B3Mn2Ge3 (Cmcm, no. 63) by ML-r2SCAN -> E_f 0.05 eV atom⁻¹
NbB2 on Si(110) by ML-r2SCAN with HSE06 band edges (remark: this method failed a lab check) -> electron Schottky barrier 0.45 eV
Sb2PI2 (P-3m1, no. 164) by ML-r2SCAN+rVV10 -> plasma energy 3.06 eV
YGa6/AlGaN2 (000-1) interface by ML-r2SCAN -> interfacial energy 1.10 J m⁻²
CaRuIrSi2 (I-4m2), (100) surface by ML-r2SCAN -> surface energy γ 1.82 J m⁻²
C7H4CuNS2 (I-4, no. 82) by ML-r2SCAN -> mh 5.2 mₑ
Ca3Nb gate electrode on amorphous Al2O3 by ML-r2SCAN (remark: a learned potential made the glass) -> unrelaxed work of adhesion 2.85 J m⁻²
LiV3Co4Sb4 (Cmc21) by ML-HSE06 -> high-frequency relative permittivity 20.3
Rb2ZnNbF6 (Fm-3m, no. 225) by ML-r2SCAN+U -> E_f -2.89 eV atom⁻¹
Sc3Pd2CuAl3 (P-62m, no. 189) by ML-r2SCAN -> E_f -0.74 eV atom⁻¹
CaGd2Te4 (P42/mmc, no. 131), calcium–gadolinium anti-site defect pair, charge: 0 by ML-r2SCAN -> site-exchange energy for two neighboring atoms 0.18 eV
P21/m Zn3Mo2O9 (001)/P3221 SiO2 (01-11) heterostructure by ML-r2SCAN+rVV10 with HSE06 band edges -> valence band lineup (Zn3Mo2O9 measured from SiO2) 1.23 eV
Y5Si3 on AlGaN2(10-10) by ML-r2SCAN -> interfacial energy 0.06 J m⁻²
RbTaB2O6 (Pmn21, no. 31), (210) surface plane, from the bulk band edges by ML-HSE06 -> VBM depth below vacuum 8.06 eV
glassy tin gallium germanium oxide (Ga/(Sn+Ga+Ge) = 0.25, Ge/(Sn+Ga+Ge) = 0.23) by ML-r2SCAN (remark: a learned potential made the glass) -> DC dielectric constant 12.6
KCuZnTiSe3S (P1), Zn on K's site by ML-r2SCAN+rVV10 with HSE06 band edges (remark: further charges may be stable) -> charge-state transition level (+/0) referenced to the VBM 1.35 eV
GaAl2As3 (Cc, no. 9), As(Al) by ML-HSE06 (remark: further charges may be stable) -> acceptor ionization energy (0/-) 2.03 eV
Ba4Nb25O40 (P2/m, no. 10) by ML-r2SCAN -> estimated E_gap 0.00 eV
amorphous Al36Si34B30 oxide by ML-r2SCAN+rVV10 (remark: a learned potential made the glass) -> E_form -2.89 eV atom⁻¹
Sc6Fe2Cu9O22 (Ibca) by ML-r2SCAN -> high-frequency relative permittivity 7.66
Pm-3m NdHg(100) on Fm-3m SbC(100) by ML-r2SCAN+rVV10 (remark: this method failed a lab check) -> ideal work of separation (W_sep) 2.64 J m⁻²
magnesium selenide (Pm-3n, no. 223), (111) surface plane by ML-r2SCAN+rVV10 -> surface energy γ 0.42 J m⁻²
Be3Cu4Ni2O6 (I4/mmm) by ML-HSE06 (remark: without LO-TO splitting) -> top zone-centre optical mode 951 cm^-1
Pnma Ba3GeO(010) on F-43m InP(110) by ML-r2SCAN+rVV10 with HSE06 band edges -> valence band lineup (Ba3GeO measured from InP) 1.02 eV